According to ML-r2SCAN meta-GGA, Mg6Ba2Au (P-3m1) has a resistivity times mean free path along worst axis of 21.8 ×10⁻¹⁶ Ω m².